Estimated by a model fitted to DFT

According to ML-estimated HSE06 hybrid DFT, the Mo-Y pair (Mo_Hf–Y_Hf) in m-hafnia has a pair binding energy for Mo_Hf× + Y_Hf′ ⇌ (Mo_Hf-Y_Hf)′ (isolated defects minus complex) of 0.06 eV.